Properties predicted by machine learning (not first-principles results).

| Formula | Method | Remark | Electron barrier [eV] |
|---|---|---|---|
| P42/nmc Nb4O5(201) on P42/n Ag4SiO4(110) | ML-r2SCAN+rVV10 with HSE06 band edges | this method failed a lab check | 0.3 |
| Fm-3m zirconia(110) contacted by Pnma cobalt monoboride (001), coincidence cell 2 | ML-r2SCAN+rVV10 with HSE06 band edges | this method failed a lab check | 1.5 |
| P63/mmc Nb2GaC(0001) on I-4 Cu2ZnGeTe4(001) | ML-r2SCAN+rVV10 with HSE06 band edges | this method failed a lab check | 0.1 |
| P-3m1 magnesium bromide (0001) contacted by P6/mmm LaGa2(0001), coincidence cell 2 | ML-r2SCAN+rVV10 with HSE06 band edges | this method failed a lab check | 0.2 |
| P6_3mc aluminum nitride (11-20) contacted by Pm-3m TmIn3(100) | ML-r2SCAN+rVV10 with HSE06 band edges | this method failed a lab check; 4f levels left out | 2.4 |
| P6_3/m silicon nitride (10-10) contacted by P-42_1c Pd4Se(100) | ML-r2SCAN+rVV10 with HSE06 band edges | this method failed a lab check | 4.2 |
| Cmcm BaPd(010) on P4/nmm PbClF(001) | ML-r2SCAN+rVV10 with HSE06 band edges | this method failed a lab check | 0.0 |
| Fm-3m Pd(110) on P-1 HfZrO4(001) [baddeleyite (001)] | ML-r2SCAN+rVV10 with HSE06 band edges | this method failed a lab check | 2.0 |
| P4_2/mnm tin dioxide (110) contacted by Cmcm titanium disilicide (021) | ML-r2SCAN+rVV10 with HSE06 band edges | this method failed a lab check | -0.4 |
| P6_3/mmc ScAl3C3(0001) contacted by Fm-3m titanium nitride (100) | ML-r2SCAN+rVV10 with HSE06 band edges | this method failed a lab check | 0.8 |
| P-3m1 ZrTe2(0001) on P-3m1 Ge2Sb2Te5(0001) | ML-r2SCAN+rVV10 with HSE06 band edges | this method failed a lab check | 0.4 |
| P-4m2 AlGaAs2(100) [zincblende (110)] contacted by I4/mmm TiGa3(001) | ML-r2SCAN+rVV10 with HSE06 band edges | this method failed a lab check | 0.9 |
| R-3 zinc hexafluorostannate (01-12) contacted by Fm-3m copper(100) | ML-r2SCAN+rVV10 with HSE06 band edges | this method failed a lab check | 0.1 |
| Pnma BaCu2Se2(100) contacted by P4/mmm TaRu(101) | ML-r2SCAN+rVV10 with HSE06 band edges | this method failed a lab check | 0.8 |
| Fm-3m potassium telluride (110) contacted by Pm-3m LaCd(100) | ML-r2SCAN+rVV10 with HSE06 band edges | this method failed a lab check | 0.3 |
| R-3m RbDyO2(10-14) contacted by Fm-3m platinum(110) | ML-r2SCAN+rVV10 with HSE06 band edges | this method failed a lab check; 4f levels left out | 2.4 |